However they are worded, all statements below give machine-learned estimates of the named method's results, not calculations or measurements. Some random noise has been added.

For a defect pair of Ta at a substitutional site and a Cl interstitial in Ge, the complex binding energy (neutral defects, energy released on pairing) at the surrogate HSE06 level of theory is 1.41 eV.
In this work, the binding energy E_b for neutral defects (positive = bound) for the Re_Si-C_Si associate in Si at the surrogate HSE06 level is 1.0 eV.
Within surrogate HSE06, the binding energy E_b for neutral defects (energy released on pairing) for a nearest-neighbor Pt_{Si}–Li_{Si} pair in Si-I comes to about 1.4 eV.
Result for a defect pair of an antimony atom occupying a silicon lattice site and a nitrogen atom occupying a germanium lattice site in zinc-blende SiGe (alloy in an ordered configuration), surrogate HSE06 level, complex binding energy for neutral pair from neutral constituents (positive if bound): 1.7 eV.
Question: For Fe at an interstitial site attached to the vacancy-dopant cluster P4V in diamond-cubic germanium (remark: all defects neutral), what is the interstitial-to-cluster binding energy in surrogate HSE06? Answer: 4.1 eV.
The table lists the surrogate HSE06 binding energy E_b (neutral defects, positive means attraction) for Ru on Ge's site next to interstitial Ni in diamond-cubic Ge (Fd-3m) as 1.12 eV.
Within surrogate HSE06, the E_bind for neutral defects (> 0 is attractive) for the complex formed by an interstitial Cr atom and a substitutional Sb impurity in Si comes to about 0.4 eV.
The surrogate HSE06 value of the cumulative binding energy for the S3NV cluster in diamond cubic Si (Fd-3m) (remark: all defects neutral) is 10.8 eV.
The surrogate HSE06 value of the pair binding energy (neutral pair from neutral constituents, energy cost of separating the pair) for O on Ge's site next to Sc on Ge's site in zinc-blende SiGe (F-43m, an ordered alloy) is about 3.3 eV.
As for the Al_i defect held at a monovacancy with one P substituted in its first shell in diamond-cubic Ge (Fd-3m) (remark: all defects neutral), the interstitial-to-cluster binding energy with surrogate HSE06 comes out at 5.8 eV.
Method: surrogate HSE06; property: Eb (positive means attraction) for neutral pair from neutral constituents; structure: substitutional strontium next to substitutional lanthanum in diamond cubic Si (Fd3̄m); value: 1.9 eV.
[surrogate HSE06] The cluster binding energy (isolated neutral vacancy and dopants minus the neutral cluster) for the vacancy-dopant cluster InMg2V in diamond cubic silicon (Fd-3m, no. 227) is 5.3 eV.
The surrogate HSE06 data give the association energy for neutral pair from neutral constituents (> 0 is attractive) for rhenium at a substitutional site adjacent to carbon at a substitutional site in Ge as 1.2 eV.
We report the surrogate HSE06 binding energy (positive if they attract) (between neutral defects) for interstitial Cl next to interstitial O in diamond-cubic Ge (Fd-3m) as 0.7 eV.
The surrogate HSE06 functional places the association energy (neutral defects, energy released on pairing) for C on Ge's site next to interstitial Cu in zinc-blende SiGe (F-43m, an ordered alloy) at about 0.02 eV.
Using surrogate HSE06, we find that the trapping energy (energy released when the neutral cluster binds one more neutral interstitial) for a monovacancy with one Te substituted in its first shell in diamond-cubic Ge (Fd-3m) after capturing an interstitial vanadium atom is 2.6 eV.
The E_bind (neutral defects, > 0 is attractive) for a complex of vanadium at a substitutional site and Nb at an interstitial site in Ge, according to surrogate HSE06, is 1.9 eV.
